Neural-network predictions for known or invented materials (not first-principles results):

We ran ML-r2SCAN+U+rVV10 on monoclinic Br9 Cl3 I4 Mn8 in P2₁ and found that its ΔEf is -1.19 eV per atom. When monolayer MoSi2N4 on TiC(100) is calculated with ML-r2SCAN+rVV10, the unrelaxed W_sep is 0.39 J/m^2. When amorphous Zr74Ti26 is calculated with ML-r²SCAN (remark: a learned potential made the glass), the volumetric mass density is 6.12 g/cc. We ran ML-r2SCAN with HSE06 band edges on an O vacancy (VO) in huntite (CaMg₃(CO₃)₄) (remark: further charges may be stable) and found that its (−/0) level relative to the valence band maximum is 5.84 eV. When Ba8CuCr2 in C2/m is calculated with ML-r²SCAN, the ΔEf is 0.15 eV per atom. We ran ML-HSE on trigonal Ag1 O6 Pt1 Sr2 in P3m1 and found that its predicted energy band gap is 0.09 eV. We ran ML-r2SCAN+rVV10 on the P3₁21 GeO₂ (101̄0)/P3₁21 BaZnO₂ (101̄0) interface (remark: this method failed a lab check) and found that its work of separation per unit area is 2.59 J/m^2. When HfPd3 on Cd2SeTe(001) is calculated with ML-r²SCAN, the interfacial energy σ is 1.03 J/m^2. We ran ML-HSE on Sr replacing K (SrK) in cubic tripotassium antimonide in Fm3̄m (remark: further charges may be stable) and found that its (0/+) level relative to the valence band maximum is 1.49 eV. We ran ML-revTPSS on monoclinic Ag4 Pd4 Tl1 in C2/m and found that its predicted energy band gap is 0.00 eV. We ran ML-r²SCAN on largely disordered BaLa on amorphous ZrO2 (remark: a learned potential made the glass) and found that its rigid work of separation is 3.67 J/m^2. When hexagonal In6 Mg1 Rh2 S16 Sn3 in P6₃mc is calculated with ML-r²SCAN, the ΔEf is -0.71 eV per atom. We ran ML-r²SCAN on an amorphous SiO₂/HfO₂ stack with an oxide layer whose cations are 75% molybdenum and 25% indium (remark: a learned potential made the glass; this method failed a lab check; the HfO2 is largely crystalline) and found that its ΔVth is -0.233 V. When Bi on S's site in Cu2GaBTeS3 in P1 is calculated with an ML model of the study of a defect (r2SCAN, against HSE06's band edges) (remark: further charges may be stable), the formation energy of the defect with the Fermi level at mid-gap, under growth conditions that favour it is 2.17 eV. We ran ML-HSE on the (101̄0) surface of hexagonal caesium nickel fluoride in P6₃/mmc (from the bulk band edges) and found that its VBM depth below vacuum is 6.75 eV. When tetragonal In2 La2 O7 Sr1 in I4/mmm is calculated with ML-r²SCAN, the bulk modulus B0 is 139 GPa. When rhombohedral As2 Cd1 Mg1 N2 Th2 in R3̄m is calculated with ML-r2SCAN+rVV10, the elastic shear modulus is 50 GPa. When monoclinic Br2 I1 K1 in P2₁/c is calculated with ML-r2SCAN+rVV10, the effective mass (holes) is 3.14 m₀. We ran an ML model of a learned potential on amorphous Sr–Si–Ti–O (18.6 at.% Sr, 17.8 at.% Si, 3.2 at.% Ti and 60.5 at.% O) and found that its volumetric mass density is 3.57 g/cc. When monoclinic Hg2 S4 Sn1 in Cm is calculated with ML-r2SCAN+rVV10, the elastic shear modulus is 15.8 GPa. We ran ML-r²SCAN on tetragonal Ba1 Cd2 Ge2 in I4/mmm and found that its Drude plasma frequency is 3.35 eV. We ran ML-HSE06, on the structure from r2SCAN on hexagonal chromium dinitride in P6₃/mmc and found that its high-frequency dielectric constant (HSE06) is 20.4. We ran ML-r2SCAN on a learned potential's paths on Si migration by the interstitial mechanism in Hf5Si3Ge2 in Cmcm (path: the easiest) and found that its migration energy ΔEm is 0.86 eV. When the (P_Ga + Ga_P) defect complex in cubic Ga4 N1 P3 in P4̄3m (charge: 0) is calculated with ML-r²SCAN, the formation energy of a pair of neighbouring anti-site defects is 2.75 eV. When a neutral Se vacancy (VSe) in monoclinic La4 Se1 Sn1 Te2 in P2/m (Se-rich) is calculated with ML-r2SCAN+rVV10, the ΔEf is 5.28 eV. We ran ML-HSE06 with spin–orbit coupling on the interface of Si₀.₉₀₆₂₅Sn₀.₀₉₃₇₅ with In₀.₀₆₂₅Al₀.₉₃₇₅As, (001) orientation, at the in-plane lattice constant of GaAs (remark: this method failed a lab check) and found that its conduction-band edge of the second layer above that of the first layer is 0.46 eV. When Cu3Au(111) on NaTaO3(010) (orthorhombic perovskite structure) is calculated with ML-r2SCAN+rVV10 with HSE06 band edges, the Schottky barrier height for electrons is 0.69 eV. When Fm-3m PtSn2(111) on Pnma LaGaO3(110) is calculated with ML-r2SCAN+rVV10 (remark: this method failed a lab check), the work of separation per unit area is 0.78 J/m^2. When Nb12MoSn3 in Pmmm is calculated with ML-r²SCAN, the Drude plasma frequency is 2.57 eV. When the Fm3̄m CaS (100)/Pnnm FeSe₂ (001) interface is calculated with ML-r2SCAN+rVV10 (remark: this method failed a lab check), the work of separation per unit area is 0.58 J/m^2. We ran ML-HSE on hexagonal F1 N3 Sr1 in P6₃/mmc and found that its predicted energy band gap is 5.15 eV. When F4̄3m BAs (111)B on a Fd3̄m C (111) substrate, lattice match 4 is calculated with ML-r2SCAN+rVV10 with HSE06 band edges, the valence-band edge of the film above that of the substrate is 1.05 eV.